Machine-learning estimates, not calculations

When the strontium–tellurium complex (Sr_Hf–Te_O) in monoclinic HfO2 (P21/c, monoclinic) is calculated with ML-estimated HSE06 (remark: shallow levels aren't counted), the (0/2-) CTL above the VBM is 2.6 eV.
We ran ML-HSE06 on the aluminum–indium complex (Al_Si–In_Si) in 3C-SiC and found that its binding energy E_b (> 0 is attractive) for Al_Si[-] + In_Si[-] → (Al_Si–In_Si)[2-] is -0.49 eV.